Neither calculated nor measured, every value below is a machine-learned model's estimate of what the named method would find. Some random noise has been added.

We report the surrogate HSE06 hybrid DFT binding energy (positive if they attract) (between neutral defects) for Sn_Zr–P_O in monoclinic ZrO2 (P2_1/c) as about 0.63 eV.
Next is the nearest-neighbour configuration of one Sb atom in place of a host S atom and C on the Mo sublattice in 1L-MoS<sub>2</sub> (remark: all defects neutral), where surrogate HSE06 hybrid DFT puts the defect-pair binding energy at 1.87 eV.
Going by surrogate HSE06 hybrid DFT, the binding energy (positive if they attract) (between neutral defects) for the (Se_O–S_O) defect complex in cubic Sc2O3 (Ia-3) should be about -0.21 eV.
Note that the surrogate HSE06 hybrid DFT defect-pair binding energy for a pair of adjacent defects in 1L-WS<sub>2</sub> comprising the V_S defect and a single Hf atom replacing W (remark: all defects neutral) is 0.7 eV.
Surrogate HSE06 hybrid DFT predicts the binding energy Eb (neutral pair from neutral constituents, positive if bound) for the complex formed by substitutional Br on the N site and a B interstitial in beta-Si3N4 to be 0.6 eV.
The short answer is that the surrogate HSE06 hybrid DFT pair binding energy (energy cost of separating the pair) for neutral pair from neutral constituents for the complex formed by an As-for-N substitution and an O-for-N substitution in wurtzite GaN (P6$_{3}$mc, no. 186) is 0.56 eV.
